Estimated by a model fitted to DFT

ML-estimated HSE06 gives Al on Si's site next to Cl on C's site in 4H-SiC (remark: shallow levels aren't counted) a transition level for -1/-2 relative to the VBM of 3.14 eV.
ML-HSE06 gives a C_i interstitial paired with a Co_i interstitial in cubic BN (remark: shallow levels aren't counted) a transition level above valence band (+3/+2) of 0.4 eV.
surrogate HSE06 gives Sc substituting for Y beside P on the Y site in bixbyite Y2O3 (remark: shallow levels aren't counted) a 0/-2 ionization level above the VBM of 4.68 eV.
surrogate HSE06 gives substitutional F on the N site paired with a single I atom replacing N at nearest-neighbour distance in hexagonal GaN (remark: shallow levels aren't counted) a ε(+4/+2) − E_V of 1.54 eV.
surrogate HSE06 gives the Mn_Zr-P_O pair in Hf0.5Zr0.5O2 in hafnia's polar orthorhombic form, with Hf and Zr in alternate (001) planes (remark: shallow levels aren't counted) an energy of the +8/+7 transition above the valence band top of 0.23 eV.
ML-HSE06 predicts that Ca on Si's site next to Re on Si's site in β-Si3N4 (remark: shallow levels aren't counted) has a +2/+1 level, VBM-referenced of 0.38 eV.
ML-estimated HSE06 gives the Mg_B-O_As complex in c-BAs (remark: shallow levels aren't counted) a position of the 0/-1 level above the VBM of 1.2 eV.
estimated HSE06 predicts that a nearest-neighbor pair of P replacing an O atom and Ca on the In site in InGaZnO4 (P2/m) (an ordered alloy) (remark: shallow levels aren't counted) has a transition level above valence band (+5/+4) of 0.23 eV.